Surrogate-model predictions for possibly hypothetical materials.

| Crystal | Symmetry | Case | Method | Remark | Result |
|---|---|---|---|---|---|
| orthorhombic Y2FeAl4 | Amm2, no. 38 | - | ML-DFT-r2SCAN | - | plasma energy ħω_p 2.08 eV |
| Cs2SnH6 | Fm-3m | (111) surface | ML-DFT-r2SCAN | - | surface energy γ 0.09 J/m² |
| amorphous Hf49Ti39W12 oxide | - | - | ML-r²SCAN with HSE06's shift | a learned potential made the glass; this method failed a lab check | estimated optical band gap E_g from the Tauc plot 4.08 eV |
| rhombohedral B2O3 | R-3c, no. 167 | Mg substitutional on B (Mg(B)) | ML-DFT-r2SCAN | further charges may be stable | E(+/0) - E_VBM 0.93 eV |
| Sr2SnSe3 | Immm | - | ML-DFT-HSE06 | - | high-frequency relative permittivity 7.81 |
| tetragonal K3Cu2MgF9 | P-4m2, no. 115 | - | ML-r²SCAN+rVV10 | - | estimated energy gap 0.86 eV |
| hexagonal RbHf4N5 | P6_3mc, no. 186 | (21-30) slab | ML-DFT-r2SCAN | - | workfunction 2.31 eV |
| Ag2SiP2 | I-42d | P vacancy | ML-r²SCAN+rVV10 with HSE06 band edges | further charges may be stable | E(+/0) - E_VBM 0.21 eV |
| cubic Ir3AlSi3 | Pm-3m, no. 221 | (210) slab | ML-DFT-r2SCAN | - | *NH3 adsorption energy ΔE from r2SCAN -1.28 eV |
| orthorhombic WSeF2 | Cmcm, no. 63 | - | ML-DFT-HSE06 | - | estimated energy gap 1.02 eV |
| chinleite-(Nd) (NaNd(SO4)2·H2O) | - | (01-11) slab | ML-DFT-r2SCAN | 4f levels left out | valence band maximum below the vacuum level 7.26 eV |
| a-Nb0.7Zr0.3O2.35/4H-SiC stack | - | - | ML-r²SCAN with hybrid band edges | a learned potential made the glass; this method failed a lab check | electron tunneling barrier -0.15 eV |
| monoclinic KCu(MoO4)(OH) | P2_1/m, no. 11 | - | ML-r²SCAN+rVV10 | without LO-TO splitting | highest optical phonon frequency at Γ 3666 1/cm |
| triclinic WSb2O6 | P1, no. 1 | - | ML-DFT-r2SCAN | - | effective mass of a hole (m*_h) 2.37 m_e |
| Bi2Ir2O7 | Fd-3m | - | ML-DFT-r2SCAN | - | shear modulus of elasticity 90 GPa |
| C18H14Se3 | P-1 | - | ML-r²SCAN+rVV10 | - | E_form 0.07 eV atom⁻¹ |
| hexagonal Sr2MgSb6 | P6/mmm, no. 191 | - | ML-DFT-r2SCAN | - | plasma energy ħω_p 4.69 eV |
| cubic Y2CoSe4 | Fd-3m, no. 227 | (110) slab, from the bulk band edges | ML-DFT-HSE06 | - | valence band maximum below the vacuum level 6.30 eV |
| KxNa1−xNbO3 (x = 0.5)/NaSbO3 interface on a (001) KSbO3 substrate | - | - | an ML model of a dielectric-dependent hybrid + spin-orbit coupling | this method failed a lab check | conduction band offset ΔE_c (positive if lower in K0.5Na0.5NbO3) -0.62 eV |
| tetragonal Sc2MgCu | P4/mmm, no. 123 | - | ML-DFT-r2SCAN | - | estimated energy gap 0.00 eV |
| monoclinic AlCO4 | Pm, no. 6 | (001) slab | ML-r²SCAN+rVV10 | - | surface energy γ 0.20 J/m² |
| In0.125Al0.6875Ga0.1875N/AlxGa1−xN (x = 0.25) interface on a (0001) GaN substrate | - | - | ML-HSE06 + spin-orbit coupling | this method failed a lab check | conduction band offset ΔE_c (positive if lower in In0.125Al0.6875Ga0.1875N) -0.11 eV |
| tetragonal La3Y2Hf5Sc3In2Pd10 | I-4m2, no. 119 | - | ML-DFT-r2SCAN | - | shear modulus of elasticity 32.9 GPa |
| cubic Ba2MgMoO6 | Fm-3m, no. 225 | (111) slab | ML-RPBE | - | RPBE adsorption energy of H -0.05 eV |
| a-La0.67Ta0.33O1.83 | - | - | ML-r²SCAN+rVV10 | a learned potential made the glass | modulus of elasticity in tension 84 GPa |
| double perovskite Sr2LuBiO6 | - | - | ML-DFT-r2SCAN | - | CBM effective mass 0.62 m_e |
| Y2AlRh3O9 | R-3m | (10-11) surface | ML-DFT-r2SCAN | - | surface energy γ 1.80 J/m² |
| rhombohedral Ce2Co11Si6Pd | R3m, no. 160 | (01-18) slab | ML-DFT-PBEsol | - | surface energy γ 2.24 J/m² |
| rhombohedral UFe3N4 | R-3m, no. 166 | neutral vacant N site (Va(N)), under nitrogen-rich conditions | ML-DFT-r2SCAN | - | defect formation enthalpy ΔH_f 1.16 eV |
| film of Pt3Sn(111) on KMgF3(110) | - | - | ML-r²SCAN+rVV10 | this method failed a lab check | separation work 0.51 J/m² |
| orthorhombic FrRb2Cd3As3 | Pbcn, no. 60 | - | ML-DFT-r2SCAN | - | CBM effective mass 0.106 m_e |
| tetragonal Cu2MoS4 | P-42m, no. 111 | Y substitutional on S (Y(S)), in the growth limit that most favours this defect | ML-r²SCAN+rVV10 with HSE06 band edges | further charges may be stable | defect formation energy with E_F halfway between the VBM and CBM 4.53 eV |